KSrAs (P4/nmm) | ML-HSE06 hybrid DFT | predicted energy band gap 1.68 eV